Rough figures, taken from calculations and perturbed at random

HfZrO4 (Pc), La_Zr-W_Hf complex, an ordered alloy | approximate HSE06 | energy of the +1/0 transition above the valence band top 3.39 eV